Machine-learning estimates for materials that may not exist (not calculations)

With ML-r2SCAN+U+rVV10, we obtain for Ca5Te4O11Cl4 (P-1, no. 2) a modulus of rigidity of 19.6 GPa.
Calculations on Al2PI3 (P1, no. 1) with ML-r2SCAN yield a modulus of rigidity of 11.4 GPa.